Machine-learning estimates, not calculations

Calculations on a Nb3Al2C(100) (P4132)/TiRe(100) (Pm-3m) stack with ML-estimated r2SCAN+rVV10 yield a work of separation per unit area of 6.49 J/m2.

Calculations on a Nb3Au(100) (Pm-3n)/YMg(100) (Pm-3m) stack with ML-estimated r2SCAN+rVV10 yield a work of separation per unit area of 3.07 J/m2.

With ML-estimated r2SCAN+rVV10, we obtain for a terbium(10-10) (P63/mmc)/thorium mononitride (111) (Fm-3m) stack a work of separation per unit area of 3.02 J/m2.

With ML-estimated r2SCAN+rVV10, we obtain for a Zn2PN3(100) (Cmc21)/gallium phosphide (110) (F-43m) stack a work of separation per unit area of 0.99 J/m2.

With ML-estimated r2SCAN+rVV10, we obtain for a chromium monoboride (111) (Cmcm)/tantalum tetratelluride (100) (P4/mcc) stack a work of separation per unit area of 1.01 J/m2.

Calculations on F-43m GaAs(111)B on P63/mmc MoSe2(0001) with ML-estimated r2SCAN+rVV10 yield a work of separation per unit area of 0.32 J/m2.

Calculations on a dirhodium phosphide (110) (Fm-3m)/KNdTe2(10-14) (R-3m) stack with ML-estimated r2SCAN+rVV10 (remark: this method failed a lab check: work of separation) yield a work of separation per unit area of 1.2 J/m2.

With ML-estimated r2SCAN+rVV10, we obtain for P-3m1 ZrTe2(0001) on Pm-3m PrMg(110) a work of separation per unit area of 1.38 J/m2.

With ML-estimated r2SCAN+rVV10, we obtain for a lead(100) (Fm-3m)/CoPt(101) (P4/mmm) stack a work of separation per unit area of 2.11 J/m2.

Calculations on a germanium selenide (001) (Pnma)/molybdenum trioxide (100) (Pnma) stack with ML-estimated r2SCAN+rVV10 yield a work of separation per unit area of 0.24 J/m2.

With ML-estimated r2SCAN+rVV10, we obtain for a rubidium oxide (110) (Fm-3m)/silica(01-11) (P3221) stack a work of separation per unit area of 1.79 J/m2.

Calculations on a PtIn2(110) (Fm-3m)/copper aluminum diselenide (110) (I-42d) stack with ML-estimated r2SCAN+rVV10 (remark: this method failed a lab check: work of separation) yield a work of separation per unit area of 0.85 J/m2.